Surrogate-model predictions

| Crystal | Theory | Remark | Work of separation [J/m²] |
|---|---|---|---|
| BaPd(010) [Cmcm]/SnO2(101) [P4_2/mnm] interface | estimated r2SCAN+rVV10 | this method failed a lab check: work of separation | 1.61 |
| Ho(10-11) [P6_3/mmc]/YZn(110) [Pm-3m] interface | estimated r2SCAN+rVV10 | - | 2.22 |
| P6/mmm AlB2(10-12) on C2/m SrBi2O4(100) | estimated r2SCAN+rVV10 | this method failed a lab check: work of separation | 0.63 |
| SrZn2P2(0001) [P-3m1]/K2PdCl6(111) [Fm-3m] interface | estimated r2SCAN+rVV10 | - | 0.77 |
| CoPt(100) [P4/mmm]/ThS2(011) [Pnma] interface | estimated r2SCAN+rVV10 | this method failed a lab check: work of separation | 2.08 |
| Sc3InN(110) [Pm-3m]/Ti2O3(0001) [R-3c] interface | estimated r2SCAN+rVV10 | - | 2.5 |
| YSi(010) [Cmcm]/SiGe(110) [F-43m] interface | estimated r2SCAN+rVV10 | this method failed a lab check: work of separation | 2.09 |
| V3Sn(111) [Pm-3n]/TaSe3(10-1) [P2_1/m] interface | estimated r2SCAN+rVV10 | - | 2.34 |
| AgCl(100) [Fm-3m]/BiOCl(001) [P4/nmm] interface | estimated r2SCAN+rVV10 | - | 0.52 |
| Ra(110) [Im-3m]/SiO2(10-10) [P3_221] interface | estimated r2SCAN+rVV10 | this method failed a lab check: work of separation | 2.6 |
| Fd-3m TiW(110) [bcc (110)] on P-4m2 CdZnTe2(112) [zincblende (110)] | estimated r2SCAN+rVV10 | this method failed a lab check: work of separation | 2.07 |
| I41/amd WB(001) on Fm-3m LiCl(100) | estimated r2SCAN+rVV10 | this method failed a lab check: work of separation | 0.26 |
| Sr(001) on C49-structured ZrSi2(001) | estimated r2SCAN+rVV10 | this method has passed no lab check, and failed one on pairs that react | 1.52 |
| Ir(001) on TiSi2(001) (C49 type) | estimated r2SCAN+rVV10 | this method has passed no lab check, and failed one on pairs that react | 5.28 |
| ZrB12(100) [Fm-3m]/Ta2C(0001) [P-3m1] interface | estimated r2SCAN+rVV10 | - | 4.93 |
| Lu(0001) [P6_3/mmc]/IrO2(110) [P4_2/mnm] interface | estimated r2SCAN+rVV10 | - | 6.08 |
| Co2FeSi(111) [Fm-3m]/NaInSe2(11-20) [R-3m] interface | estimated r2SCAN+rVV10 | this method failed a lab check: work of separation | 1.77 |
| MgRh2O4(111) [Fd-3m]/AlN(0001)A [P6_3mc] interface | estimated r2SCAN+rVV10 | - | 4.05 |
| P6/mmm MgB2(0001) on C2/m TaSb2(001) | estimated r2SCAN+rVV10 | - | 4.41 |
| TaN(10-11) [P-6m2]/NiTe2(0001) [P-3m1] interface | estimated r2SCAN+rVV10 | - | 2.52 |
| P63/mmc Ti3AlC2(0001) on P6/mmm ScB2(11-20) | estimated r2SCAN+rVV10 | - | 4.13 |
| Pt(100) [Fm-3m]/CsICl2(01-12) [R-3m] interface | estimated r2SCAN+rVV10 | this method failed a lab check: work of separation | 0.67 |
| ZrRu(100) [Pm-3m]/CoSn2(101) [I4/mcm] interface | estimated r2SCAN+rVV10 | - | 3.64 |
| Ir(111) on NbSi2(11−21) (C40 structure) | estimated r2SCAN+rVV10 | this method has passed no lab check, and failed one on pairs that react | 5 |